Estimates, from a fitted model

# ML-estimated shear modulus G [GPa]; ML-estimated highest phonon frequency [cm-1]; ML-estimated volume per atom [Å³]; ML-estimated thermal conductivity [W/(cm K)]
Ag1 Sn1 = 20.5, 160, 22.2, 0.55
PtI2 (platinous iodide) = 10.3, 190, 32.3, 0.0254
Pt3 S1 = 45.8, 370, 15.74, 0.114
Ca3 O7 W2 = 65, 770, 12.58, 0.0357
Mn2.43Fe0.47Ca0.12In0.02Al1.96Si3O12 = 96, 1000, 9.83, 0.0413
Ba0.92Ni4Sb8.22Sn3.78 = 43.0, 200, 23.6, 0.142
Ga2 In2 S7 Sr1 = 19.6, 400, 23.9, 0.0095
Er2Fe13.03Cr3.97 = 72, 340, 13.31, 0.086
Al1 Pt4 Si1 Ti6 = 73, 400, 15.38, 0.051
C0.98Ti0.02N0.935 = 153, 1600, 7.86, 1.41
Fe2 Mg1 Sb2 Ti1 = 48.7, 320, 18.06, 0.0294
Dy2SrAl1.98In0.02O7 = 110, 750, 11.29, 0.0329
Ba1 Fe4 Na1 P4 = 56, 410, 16.72, 0.0392
Al1 Co1 Cu2 (space group Fm-3m) = 72, 330, 12.02, 0.63
Ti3Si0.6Ge0.4C2 = 135, 680, 12.08, 0.325
Mo1 Nb1 Ti1 = 55, 290, 16.87, 0.283
NaH0.8F0.2 = 18.6, 720, 14.08, 0.0441
Mo1 Pd2 = 92, 220, 14.64, 0.469
Ti2.95Zr0.05Al1.1C1.8 = 122, 660, 13.10, 0.314
S0.98O0.02 (space group P63/mmc) = 5.6, 640, 26.1, 0.0197
Al1 Cr1 Zn2 (space group Fm-3m) = 55, 290, 14.30, 0.196
Ti6AlGe0.25Si0.75C4 = 136, 690, 12.34, 0.265
Gd2 O7 Pr1 V1 = 58, 830, 13.83, 0.0139
Ga2 Nb1 S8 Ta1 = 19.9, 460, 22.5, 0.0194
Fe0.8487Mg0.0943O = 55, 570, 10.21, 0.0418
Fe3C0.97Zn0.03 = 73, 660, 9.79, 0.120
KCaF3 = 28.1, 380, 16.75, 0.0444
Ti2Al0.9Sn0.1C (space group P63/mmc) = 110, 640, 13.96, 0.354
Ce1 Sr2 = 7.3, 120, 49.0, 0.0478